Estimates, from a fitted model

The ML-estimated Debye temperature of CoMgWSi lies near 396 kelvin.